| Crystal | Symmetry | Functional | Reflectivity at 550 nm [%] |
|---|---|---|---|
| Ca₂Ga₄Si₃ | Cmce, No. 64 | ML-r2SCAN | 60.2 |
| BRh₆Th₂ | Fm3̄c, No. 226 | ML-r2SCAN | 48.9 |
| CuScTiZn | F4̄3m, No. 216 | ML-r2SCAN | 39.7 |
| Fe₂HfRh | P4/mmm, No. 123 | ML-r2SCAN | 57.3 |
| As₃AuCa₂Cu₄ | P4̄m2, No. 115 | ML-r2SCAN | 43.2 |
| InMg₁₀SnZn₄ | P4/n, No. 85 | ML-r2SCAN | 82.3 |
| Mg3AgPt2 | Cmmm | ML-r2SCAN | 67.3 |
| AlBi₆In₄Sr | P3̄1m, No. 162 | ML-r2SCAN+rVV10 | 66.5 |
| Hf3NbC2 | R-3m | ML-r2SCAN | 46.6 |
| Ge₂LaZn₄ | Cmmm, No. 65 | ML-r2SCAN | 61.2 |
| Ga₄Mg₃Y₂ | Cmce, No. 64 | ML-r2SCAN | 61.0 |
| Al₅B₂SbV₂ | P4/mbm, No. 127 | ML-r2SCAN | 52.8 |
| Pt₄ZnZr₅ | P4/mmm, No. 123 | ML-r2SCAN | 58.0 |
| Al₃Cu₂Hf₂NiSc | Amm2, No. 38 | ML-r2SCAN | 51.5 |
| BIn₂Ni₆O | Fm3̄m, No. 225 | ML-r2SCAN | 45.1 |
| AlPt₈Zn₂ | C2/m, No. 12 | ML-r2SCAN | 63.2 |
| In₅Mg₂Sn | I4/mmm, No. 139 | ML-r2SCAN | 88.9 |
| Au₄YZr | Pmmm, No. 47 | ML-r2SCAN | 50.7 |
| BiGaLa₄Tl₂ | I4₁/amd, No. 141 | ML-r2SCAN+rVV10 | 49.0 |
| Sb₅Se₄Y₉ | R3̄m, No. 166 | ML-r2SCAN | 30.7 |
| BaPdSi₂V | I4̄m2, No. 119 | ML-r2SCAN | 45.6 |
| Ca₃Ti₄Zn₄ | Immm, No. 71 | ML-r2SCAN | 55.6 |
| Au₄KMn₂Rh₄Sn₈ | I4/mmm, No. 139 | ML-r2SCAN | 54.4 |
| CuLaSn₂ | Cmcm, No. 63 | ML-r2SCAN | 53.9 |